Estimated by a model fitted to DFT

compound, symmetry, system, theory, remark, result
CuAu-I ordered InGaAs₂, P4̄m2, "Ge_In-Cuᵢ pair, chemically ordered alloy", surrogate HSE, shallow levels aren't counted, ε(2+/0) − Ev 0.63 eV
3C-gallium phosphide, -, Sc_Ga-Naᵢ pair, ML-predicted HSE, -, "pairing energy (Sc_Ga⁰ + Naᵢ¹⁺ ⇌ (Sc_Ga–Naᵢ)¹⁺, > 0 is attractive) 0.13 eV"
4H-silicon carbide, -, Cr_C-Ti_Si pair, estimated HSE, shallow levels aren't counted, ε(1+/0) − Ev 1.66 eV
rhombohedral lithium tantalate, R3c, "hafnium interstitial migration, q=+2", ML-predicted HSE, -, migration barrier 2.09 eV
cubic Y2O3, Ia-3, "vacancy of Y next to interstitial vanadium (V, which isn't a vacancy)", surrogate HSE, shallow levels aren't counted, ε(0/1−) − Ev 3.39 eV
α-gallium nitride, -, Hf_Ga-Sn_Ga pair, ML-predicted HSE, -, "pairing energy (Fermi level at the conduction band minimum, > 0 is attractive) -0.31 eV"
zinc blende ZnS, F4̄3m, "vanadium interstitial migration, q=+2", surrogate r²SCAN, -, migration barrier 1.23 eV
zinc-blende SiGe, F-43m, "B on Si's site next to interstitial Li, an ordered alloy", surrogate HSE, -, "pairing energy (Fermi level at the conduction band minimum, > 0 is attractive) 0.36 eV"